A fitted model's guesses for known or invented materials:

| Compound | Symmetry | Method | Density [g/cm³] |
|---|---|---|---|
| LiMoAsS | P63mc | ML-r²SCAN+rVV10 | 5.33 |